Calculated results with some random noise added

* α-gallium mononitride, manganese-for-gallium substitution neighboring a carbon-for-gallium substitution (Mn_{Ga}–C_{Ga}): approximate HSE (+3/+2) thermodynamic transition level above the valence band edge 0.2 eV
* 4H-carborundum, silicon-on-carbon antisite neighboring an arsenic-for-silicon substitution (Si_{C}–As_{Si}): approximate HSE (remark: As_Si–Si_C(+1) can rearrange into a lower defect; As_Si–Si_C can rearrange into a lower defect) (+1/-1) thermodynamic transition level above the valence band edge 2.8 eV
* sapphire (aluminum(III) oxide), interstitial hydrogen atom neighboring an interstitial hydrogen atom (Hᵢ–Hᵢ): approximate HSE (+2/0) thermodynamic transition level above the valence band edge 4.28 eV
* β-Ga2O3 [C2/m], Be on Ga's site next to C on O's site: approximate HSE (+3/+1) thermodynamic transition level above the valence band edge 2.61 eV
* HfO₂ (hafnium(IV) oxide) [Pca2₁, no. 29], strontium-for-hafnium substitution neighboring a lanthanum-for-hafnium substitution (Sr_{Hf}–La_{Hf}): approximate HSE (remark: the host may rearrange around La_Hf–Sr_Hf(0)) (0/-1) thermodynamic transition level above the valence band edge 0.85 eV